# Values estimated by a neural network for real and hypothetical materials (not calculations)

VHg3Se2F6 (space group C2/m, no. 12) | ML-r²SCAN+U+rVV10 | hole mass 7.5 m_e
P6/mmm TaB2 (10-12)/R-3m RbTmS2 (0001) stack | ML-r²SCAN+rVV10 (remark: this method failed a lab check) | work of separation 0.38 J/m²
zinc pyroarsenate (space group C2/c, no. 15) | ML-DFT (r2SCAN) | mean linear thermal expansion at 300 K 3.8 ppm/K
TeSe (space group P1), F on Se's site | ML-r²SCAN+rVV10 with HSE06 band edges (remark: further charges may be stable) | transition level above valence band (+1/0) 0.49 eV
Pnma BaCl2 (101) on a P4/nmm PbClF (001) substrate, coincidence cell 2 | ML-r²SCAN+rVV10 with HSE06 band edges | valence offset (film less substrate) -0.21 eV
La2Zn3Cd9Te15 (space group Pmm2) | ML-DFT (r2SCAN) | formation energy -0.74 eV per atom
VRh3 on AlGaN2(000-1) | ML-DFT (r2SCAN) | interface energy 1.80 J/m²
a-Mo-Si-Ni (16 at.% Si and 12 at.% Ni, balance Mo) | ML-DFT (r2SCAN) (remark: a learned potential made the glass) | formation energy 0.06 eV/atom
F-43m ScPtSb (110) on a P42/mnm CoF2 (100) substrate | ML-r²SCAN+rVV10 with HSE06 band edges | valence offset (film less substrate) 3.10 eV
interface of β-(InxGa1−x)2O3 (x = 0.125) with β-AlxIn1−xGaO3 (x = 0.5), (−201) orientation, at the in-plane lattice constant of β-Al0.5Ga1.5O3 | an ML model of a dielectric-dependent hybrid + SOC (remark: this method failed a lab check) | electron barrier from the first layer into the second 0.12 eV
alpha-dimagnesium tricarbide, Te_{C} defect | ML-hybrid DFT (HSE06) (remark: further charges may be stable) | transition level above valence band (0/-1) 2.08 eV
(0 1 1) Zr6Rb2O13 surface (space group P-1, no. 2) | ML-DFT (r2SCAN) | surface energy 0.80 J/m²
Rb2VZnFeCoF12 (space group C2), (10-1) surface, from the bulk band edges | ML-hybrid DFT (HSE06) | ionization energy 6.66 eV
(1 2 0) Ga2SiTe5 surface (space group Pmn21, no. 31) | ML-r²SCAN+rVV10 | surface energy 0.39 J/m²
non-crystalline SiYBON (18.7 at.% Si, 13.2 at.% Y, 8 at.% B, 42.1 at.% O and 18 at.% N) | ML-r²SCAN+rVV10 (remark: a learned potential made the glass) | density 3.55 g/cm³
I41/amd LuVO4 (100)/P21/c Ca3WO6 (001) stack | ML-r²SCAN+rVV10 (remark: this method failed a lab check) | work of separation 1.58 J/m²